Crystal, Space group, Theory, Shear wave velocity [km/s]
MgSc2MnN4, Cmcm, ML-r2SCAN, 4.97
Fe3V(TaS4)6, P1, ML-r²SCAN+U, 2.17
K2CuCrSe4, Fddd, ML-r²SCAN+rVV10, 1.56
GaSiGe30, C2/m, ML-r2SCAN, 3.04
RbPbCl3, Pm-3m, ML-r²SCAN+rVV10, 1.60
Na2OK3, P-1, ML-r²SCAN+rVV10, 1.70
La2UNF, I-4m2, ML-r2SCAN, 2.17
Y3PdAl3Ca2, P-62m, ML-r2SCAN, 2.85
Ta2Ru5SB2, P4/mbm, ML-r2SCAN, 3.61
Ti5SiN4, R-3m, ML-r2SCAN, 5.46
ZrZn8Co6Ni2C3, Cm, ML-r2SCAN, 2.98
Ge3H9Al3BrO14P3, Cc, ML-r²SCAN+rVV10, 2.78
Ca8Si3TeIrPt4, P-4, ML-r2SCAN, 2.21
Sr4SeTe3, C2/m, ML-r²SCAN+rVV10, 2.27
SrZn4Al, Cmmm, ML-r2SCAN, 2.60
Fe2CoGa2B2, Cmmm, ML-r2SCAN, 3.67